Predictions of a model fitted to DFT for real and hypothetical materials (not first-principles results)

ML-RPBE predicts that the (100) facet of LiSb2 (space group P21/c) has a DFT-RPBE adsorption energy E_ads of S of -0.23 eV.

ML-r²SCAN gives 3C-SiC (110) with an Au3Cu overlayer a γ_int of 1.91 J/m^2.

ML-r²SCAN predicts that the Ta3Ca–amorphous SiO2 interface (remark: a learned potential made the glass; this method failed a lab check) has an effective gate work function φ_m,eff of 3.02 eV.

ML-r2SCAN with HSE06 band edges gives substitutional carbon on the oxygen site (CO) in Ca4P6O19 (space group P-1) (remark: further charges may be stable) a transition level ε(1+/0) measured from the VBM of 2.75 eV.

ML-r²SCAN gives YCo2Ge2 (space group I4/mmm) a shear modulus of 79 GPa.

ML-HSE gives Sr2Nd2O5 (space group Cmcm) a formation energy of -3.10 eV atom⁻¹.

ML-r²SCAN gives Ta3Ga7 (space group C2/m) an intrinsic resistivity at 300 K of 37.5 μΩ cm.

ML-r2SCAN+U gives a neutral vacant barium site (VBa) in Ba2NbGe2O8 (space group P4bm) (Ba-rich regime) an E_form of 4.21 eV.

ML-r2SCAN+rVV10 gives Hg3Te2S (space group C2) a B_0 of 23.5 GPa.

ML-r²SCAN gives LiPaPd6 (space group P4/mmm) a shear modulus of 51 GPa.

ML-r2SCAN+rVV10 with HSE06 band edges predicts that InSb (100) grown on TiO2 (112) (I41/amd) has a valence band offset of InSb with respect to TiO2 of 3.49 eV.

ML-HSE06+SOC gives AlP0.75Sb0.25/Hg0.0625Mg0.9375S on a (110) Ge substrate (remark: this method failed a lab check) a valence band offset of AlP0.75Sb0.25 with respect to Hg0.0625Mg0.9375S of 2.17 eV.